ML estimates for real and hypothetical materials (not calculations):

formula; symmetry; case; functional; remark; result
Cu alloyed with Li (T = 450 K); -; -; ML-DFT-r2SCAN; -; free energy of grain boundary segregation -0.3 eV
Zr15C13O4; P-3m1; -; ML-DFT-r2SCAN; -; predicted energy band gap 0.0 eV
VWSi2; Immm; -; ML-DFT-r2SCAN; -; bulk modulus K 223 GPa
monoclinic SmNdNa2Te2S2; P2/c, #13; iridium atom occupying a sulfur lattice site (Ir_{S}); ML-r²SCAN+rVV10 with HSE06 band edges; "further charges may be stable; 4f levels left out"; trap level Et − Ev (+/0) 0.3 eV